At the ML-r2SCAN with HSE06's shift level, 79.5HfO2·20.5Nb2O5 glass (remark: a learned potential made the glass; this method failed a lab check) shows an estimated Tauc band gap of 4.34 eV.
According to ML-r2SCAN with HSE06's shift, W9Ge18S73 glass (remark: a learned potential made the glass; this method failed a lab check) has an estimated Tauc band gap of 2.06 eV.
At the ML-r2SCAN with HSE06's shift level, Ge22As78 glass (remark: a learned potential made the glass; this method failed a lab check) shows an estimated Tauc band gap of 0.84 eV.
At the ML-r2SCAN with HSE06's shift level, amorphous Al46Ag35Ti19 oxide (remark: a learned potential made the glass; this method failed a lab check) shows an estimated Tauc band gap of 3.80 eV.